Surrogate-model predictions

According to ML-predicted HSE06, the 1NN complex of substitutional Fe on the Hf site with Ba on the Hf sublattice in monoclinic HfO2 has a reaction energy gain for Ba_Hf(0) + Fe_Hf(0) → Ba_Hf–Fe_Hf(0) of 1.2 eV.
At the estimated r2SCAN level, molybdenum migration by the interstitial mechanism in Cu2O (Pn-3m) (cuprite, charge 0) shows a kinetic barrier to long-range diffusion of 0.85 eV.
According to ML-predicted HSE06, silicon in place of one scandium atom next to a copper atom at an interstitial site in cubic Sc2O3 (Ia-3) has a binding energy in the neutral charge state of 2.19 eV.
At the surrogate HSE06 level, Ca on Zr's site next to Ga on Hf's site in HfZrO4 (Pc) (an ordered alloy) shows a binding energy (attraction positive) for Ca_Zr(0) + Ga_Hf(-1) → Ca_Zr–Ga_Hf(-1) of 0.85 eV.